Estimated by a model fitted to DFT

{"formula": "h-boron nitride", "case": "Mo-F pair (Mo_B–Fᵢ)", "xc": "surrogate HSE06", "pairing energy (Mo_B¹⁺ + Fᵢ¹⁻ → (Mo_B–Fᵢ)⁰, positive means attraction) [eV]": 2.4}
{"formula": "4H-SiC", "sg": "P63mc", "case": "vacancy of C next to interstitial Fe", "xc": "ML-estimated HSE06", "pairing energy (E_F at the VBM, positive means attraction) [eV]": -0.17}